Learned estimates of DFT results for materials that may not exist (not simulated directly)

Formula  Space group  Case  Functional  Remark  Result
Ca$_2$MnTaO$_6$  P2$_1$/m, No. 11  -  ML-r2SCAN+U shifted to the HSE06 gap  -  predicted E$_{onset}$ − E$_g$ 0.247 eV
ZnHgS2  R3m  -  ML-r2SCAN  -  maximum k_t² 1.88 %
Mn$_2$Cr$_{15}$CoS$_{24}$  P-3m1, No. 164  -  ML-r2SCAN  -  transverse contraction ratio 0.267
BaSr$_2$Mn$_6$O$_{15}$  Pbam, No. 55  -  ML-r2SCAN+U  -  average acoustic velocity 4.24 km s⁻¹
Na$_5$TaWS$_8$  P-4, No. 81  point defect Na$_\text{Ta}$, in the growth regime where the defect forms most readily  ML-r2SCAN with HSE06 band edges  further charges may be stable  formation energy E$_f$ of the defect with charge +1 for a Fermi level at the top of the valence band 1.91 eV
ZrMn$_2$Si$_2$  I4/mmm, No. 139  -  ML-r2SCAN  -  mean ε2 over 800–2500 nm (interband only, no Drude term) 29.1
In0.3125Al0.6875As/InP0.5625Sb0.4375 on InP(001)  -  -  ML-HSE06+SOC  -  predicted bandgap of InP$_{0.5625}$Sb$_{0.4375}$ 0.555 eV
Cs$_2$SBr$_6$  P4/mnc, No. 128  -  ML-r2SCAN+SOC  -  VB spin-splitting coefficient α 0.0000 eV Å